# Values estimated by a neural network for real and hypothetical materials

MgZn3Te4 (P-43m), magnesium hopping between interstitial positions, ion charge: 2, path: the easiest / ML-r2SCAN+rVV10 on a learned potential's paths / migration barrier E_m 0.6 eV
Ba3Sr2In2 (Ibam), barium hopping between interstitial positions, path: the easiest / ML-r2SCAN on a learned potential's paths / migration barrier E_m 0.2 eV
TlSrAsO4 (P212121), oxygen vacancy migration, ion charge: -2, path: the easiest / ML-r2SCAN on a learned potential's paths / migration barrier E_m 0.4 eV
zinc sulphide (F-43m), zinc vacancy migration, ion charge: 2, path: the easiest / ML-r2SCAN on a learned potential's paths / migration barrier E_m 1.2 eV
Si5CN8 (P21), carbon vacancy migration, ion charge: 3, path: the easiest / ML-r2SCAN on a learned potential's paths / migration barrier E_m 2.6 eV
cadmium sulphide (R-3m), cadmium hopping between interstitial positions, ion charge: 2, path: the easiest / ML-r2SCAN on a learned potential's paths / migration barrier E_m 0.4 eV
KLiP2O6 (C2/c), Li migration by the interstitial mechanism, charge: 2, path: the easiest / ML-HSE06 on a learned potential's paths / migration barrier E_m 0.6 eV
Zr3TiO8 (P-1), O migration by the vacancy mechanism, charge: -2, path: the easiest / ML-r2SCAN on a learned potential's paths / migration barrier E_m 0.8 eV